Estimates, from a fitted model

Note that the room-temperature ML-estimated Poisson's ratio of DyGd is 0.25.